# Properties predicted by machine learning for possibly hypothetical materials

orthorhombic P(010) with a hexagonal Pd$_{2}$Ge(10$\bar{1}$1) overlayer was studied in ML-r²SCAN+rVV10 (remark: this method failed a lab check), where its work of separation per unit area equals 1.2 J m-2. Within ML-r²SCAN+rVV10, tetragonal MnF$_{2}$(100) with a tetragonal AgGaSe$_{2}$(101) overlayer (remark: this method failed a lab check) is found to have a work of separation per unit area of 0.4 J m-2. Within ML-r²SCAN+rVV10, cubic CaO(100) with an orthorhombic YSi(111) overlayer (remark: this method failed a lab check) is found to have a work of separation per unit area of 0.8 J m-2. cubic Si(100) with a monoclinic Nb$_{2}$O$_{5}$(100) overlayer was studied in ML-r²SCAN+rVV10 (remark: this method failed a lab check), where its work of separation per unit area equals 1.6 J m-2.